Approximate values: calculated results with some random noise added.

For a defect pair of a tantalum dopant on a hafnium site and a lanthanum dopant on a hafnium site in ferroelectric orthorhombic HfO₂, the binding energy Eb (La_Hf⁻ + Ta_Hf⁰ -> (La_Hf–Ta_Hf)⁻, positive means attraction) expected from approximate HSE06 is about 0.25 eV.
For a system consisting of a defect pair of an arsenic vacancy and a carbon dopant on an arsenic site in GaAs, the approximate HSE06 trap level Et − Ev (2+/0) is about 0.32 eV.
For MgAl₂O₄ (111) [Fd3̄m] contacted by PrB₆ (111) [Pm3̄m] (remark: this method failed a lab check: a barrier's change between two metals on one substrate; 4f levels left out), the approximate r2SCAN+rVV10 with HSE06 band edges Schottky barrier height for electrons is 2.3 eV.
For Caᵢ diffusion in orthorhombic YF₃ (No. 62, 2+ charge state), the migration barrier Em in the [0 1 0] direction at the approximate r²SCAN level of theory is about 1.03 eV.
